Output of a DFT surrogate for real and hypothetical materials (not first-principles results)

With ML-r2SCAN+rVV10 with HSE06 band edges, we obtain for a substitutional lanthanum impurity at the strontium site in trigonal SrMg2P2 (strontium magnesium phosphide) (P-3m1) (remark: further charges may be stable) a (+/0) level relative to the valence band maximum of 2.02 eV.

Calculations on an oxygen self-interstitial in rhombohedral GdBO3 (R-3c) with ML-r2SCAN with HSE06 band edges (remark: further charges may be stable) yield a (+/0) level relative to the valence band maximum of 0.70 eV.

With ML-r2SCAN with HSE06 band edges, we obtain for a substitutional antimony impurity at the tin site in inverse spinel Zn2SnO4 (P4122) (remark: further charges may be stable) a (+/0) level relative to the valence band maximum of 3.27 eV.

With ML-hybrid DFT (HSE06), we obtain for a substitutional cobalt impurity at the aluminum site in monoclinic Al4SiO8 (C2/m) (remark: further charges may be stable) a (+/0) level relative to the valence band maximum of 0.55 eV.

Calculations on a calcium self-interstitial in orthorhombic Sr3CaO4 (strontium calcium oxide) (Imm2) with ML-hybrid DFT (HSE06) (remark: further charges may be stable) yield a (+/0) level relative to the valence band maximum of 4.50 eV.

Calculations on a substitutional nitrogen impurity at the oxygen site in tetragonal LuVO4 (lutetium vanadium oxide) (I41/amd) with ML-r2SCAN with HSE06 band edges (remark: further charges may be stable) yield a (+/0) level relative to the valence band maximum of 1.48 eV.

Calculations on a germanium self-interstitial in cubic LiGaGe (lithium gallium germanide) (F-43m) with ML-r2SCAN with HSE06 band edges (remark: further charges may be stable) yield a (+/0) level relative to the valence band maximum of 0.27 eV.

With ML-DD-RSH-CAM, we obtain for the sulfur vacancy in hexagonal GeS (P63mc) (remark: further charges may be stable) a (+/0) level relative to the valence band maximum of 0.15 eV.

With ML-r2SCAN with HSE06 band edges, we obtain for a substitutional titanium impurity at the phosphorus site in triclinic SrGe7P10 (P1) (remark: further charges may be stable) a (+/0) level relative to the valence band maximum of 0.52 eV.

With ML-DD-RSH-CAM, we obtain for Co on Mg's site in Mg6GeO8 (Fm-3m) (remark: further charges may be stable) a (+/0) level relative to the valence band maximum of 3.07 eV.

Calculations on the oxygen vacancy in triclinic Mn3ReN2O6 (P-1) with ML-DD-RSH-CAM (remark: further charges may be stable) yield a (+/0) level relative to the valence band maximum of 1.40 eV.

With ML-hybrid DFT (HSE06), we obtain for the magnesium vacancy in rhombohedral Mg31ZnO32 (magnesium zinc oxide) (R3m) (remark: further charges may be stable) a (+/0) level relative to the valence band maximum of 0.34 eV.

With ML-hybrid DFT (HSE06), we obtain for a substitutional fluorine impurity at the sulfur site in monoclinic Zn2In2TeS3 (C2) (remark: further charges may be stable) a (+/0) level relative to the valence band maximum of 1.39 eV.

With ML-r2SCAN+rVV10 with HSE06 band edges, we obtain for a tantalum antisite on the cesium site in tetragonal Cs2KTaTe4 (cesium potassium tantalum telluride) (I-42m) (remark: further charges may be stable) a (+/0) level relative to the valence band maximum of 1.23 eV.

Calculations on a substitutional manganese impurity at the dysprosium site in rhombohedral TlDyN2 (thallium dysprosium nitride) (R-3m) with ML-DD-RSH-CAM (remark: further charges may be stable; 4f levels left out) yield a (+/0) level relative to the valence band maximum of 0.53 eV.

With ML-hybrid DFT (HSE06), we obtain for interstitial Ru in RuGe53 (F-43m) (remark: further charges may be stable) a (+/0) level relative to the valence band maximum of 0.18 eV.

Calculations on a substitutional aluminum impurity at the zinc site in tetragonal MgZnSe2 (magnesium zinc selenide) (P-4m2) with ML-r2SCAN+rVV10 with HSE06 band edges (remark: further charges may be stable) yield a (+/0) level relative to the valence band maximum of 2.92 eV.

With ML-hybrid DFT (HSE06), we obtain for a substitutional samarium impurity at the cadmium site in orthorhombic Cd2ZnTe2Se (Cmc21) (remark: further charges may be stable; 4f levels left out) a (+/0) level relative to the valence band maximum of 1.77 eV.

With ML-r2SCAN+rVV10 with HSE06 band edges, we obtain for interstitial Li in LiCu2NbS4 (P31) (remark: further charges may be stable) a (+/0) level relative to the valence band maximum of 2.04 eV.

With ML-DD-RSH-CAM, we obtain for the hydrogen interstitial in triclinic Ag2W2O7 (silver tungsten oxide) (P-1) (remark: further charges may be stable) a (+/0) level relative to the valence band maximum of 2.85 eV.

With ML-hybrid DFT (HSE06), we obtain for the hydrogen interstitial in orthorhombic Sn7CO16 (Immm) (remark: further charges may be stable) a (+/0) level relative to the valence band maximum of 2.76 eV.

Calculations on a substitutional yttrium impurity at the cadmium site in monoclinic Ag2CdBi2S5 (silver cadmium bismuth sulfide) (Cm) with ML-DD-RSH-CAM (remark: further charges may be stable) yield a (+/0) level relative to the valence band maximum of 1.46 eV.

With ML-r2SCAN+rVV10 with HSE06 band edges, we obtain for a substitutional tellurium impurity at the antimony site in monoclinic SbAsO3 (P21/c) (remark: further charges may be stable) a (+/0) level relative to the valence band maximum of 2.85 eV.

Calculations on the lithium interstitial in triclinic Au3AlO6 (gold aluminum oxide) (P-1) with ML-DD-RSH-CAM (remark: further charges may be stable) yield a (+/0) level relative to the valence band maximum of 2.53 eV.

Calculations on O on F's site in LiSbF6 (R-3) with ML-hybrid DFT (HSE06) (remark: further charges may be stable) yield a (+/0) level relative to the valence band maximum of 1.90 eV.

Calculations on interstitial H in Li2MgGeO4 (Pc) with ML-DD-RSH-CAM (remark: further charges may be stable) yield a (+/0) level relative to the valence band maximum of 6.58 eV.

With ML-r2SCAN+rVV10 with HSE06 band edges, we obtain for a substitutional samarium impurity at the silver site in orthorhombic AgAlTeS (I212121) (remark: further charges may be stable; 4f levels left out) a (+/0) level relative to the valence band maximum of 1.79 eV.

Calculations on S on Cd's site in Ca2ZnCd3Hg6S12 (Pm) with ML-DD-RSH-CAM (remark: further charges may be stable) yield a (+/0) level relative to the valence band maximum of 1.03 eV.

Calculations on an oxygen antisite on the scandium site in hexagonal CuScO2 (copper scandium oxide) (P63/mmc) with ML-DD-RSH-CAM (remark: further charges may be stable) yield a (+/0) level relative to the valence band maximum of 1.02 eV.

Calculations on N on Ge's site in MgGeO3 (C2/c) with ML-r2SCAN with HSE06 band edges (remark: further charges may be stable) yield a (+/0) level relative to the valence band maximum of 1.79 eV.

With ML-hybrid DFT (HSE06), we obtain for Au on Y's site in YSi3N5 (P212121) (remark: further charges may be stable) a (+/0) level relative to the valence band maximum of 0.75 eV.

Calculations on the oxygen vacancy in orthorhombic Sc3GaO6 (scandium gallium oxide) (Cmc21) with ML-DD-RSH-CAM (remark: further charges may be stable) yield a (+/0) level relative to the valence band maximum of 5.03 eV.